* a-Y0.8Mg0.2O1.4/GaN interface: ML-r²SCAN with hybrid band edges (remark: a learned potential made the glass; this method failed a lab check) electron barrier from GaN into Y0.8Mg0.2O1.4 1.35 eV
* a-Zr0.5Si0.5O1.45N0.36/GaN interface: ML-r²SCAN with hybrid band edges (remark: a learned potential made the glass; this method failed a lab check) electron barrier from GaN into Zr0.5Si0.5O1.45N0.36 1.92 eV
* a-Mg2Y2O5/GaSb interface: ML-r²SCAN with hybrid band edges (remark: a learned potential made the glass; this method failed a lab check) electron barrier from GaSb into Mg2Y2O5 2.06 eV
* amorphous Zr0.6Ho0.4O0.72N0.72 on 4H-SiC: ML-r²SCAN with hybrid band edges (remark: a learned potential made the glass; this method failed a lab check; 4f levels left out) electron barrier from 4H-SiC into Zr0.6Ho0.4O0.72N0.72 -0.47 eV
* a-Sn0.7La0.3O1.85/4H-SiC interface: ML-r²SCAN with hybrid band edges (remark: a learned potential made the glass; this method failed a lab check) electron barrier from 4H-SiC into Sn0.7La0.3O1.85 -1.40 eV
* a-Hf0.9B0.1O1.42N0.35/GaAs interface: ML-r²SCAN with hybrid band edges, after melting in r²SCAN (remark: this method failed a lab check) electron barrier from GaAs into Hf0.9B0.1O1.42N0.35 1.71 eV
* a-Nb0.5Hf0.5O1.64N0.41/4H-SiC interface: ML-r²SCAN with hybrid band edges (remark: a learned potential made the glass; this method failed a lab check) electron barrier from 4H-SiC into Nb0.5Hf0.5O1.64N0.41 -0.53 eV
* a-Ta0.7Y0.3O2.2/1L MoTe2 interface: ML-r²SCAN with hybrid band edges (remark: a learned potential made the glass; this method failed a lab check) electron barrier from MoTe2 into Ta0.7Y0.3O2.2 1.05 eV
* a-Si0.9Sm0.1O1.19N0.51/4H-SiC interface: ML-r²SCAN with hybrid band edges (remark: a learned potential made the glass; this method failed a lab check; 4f levels left out) electron barrier from 4H-SiC into Si0.9Sm0.1O1.19N0.51 2.27 eV
* a-Nd2Hf2O7/SiGe3 interface: ML-r²SCAN with hybrid band edges (remark: a learned potential made the glass; this method failed a lab check; 4f levels left out) electron barrier from SiGe3 into Nd2Hf2O7 2.47 eV
* amorphous B0.9Al0.1O1.5 on Ge: ML-r²SCAN with hybrid band edges (remark: a learned potential made the glass; this method failed a lab check) electron barrier from Ge into B0.9Al0.1O1.5 4.86 eV
* a-Zr0.6Hf0.4O1.22N0.52/1L MoS2 interface: ML-r²SCAN with hybrid band edges (remark: a learned potential made the glass; this method failed a lab check) electron barrier from MoS2 into Zr0.6Hf0.4O1.22N0.52 1.56 eV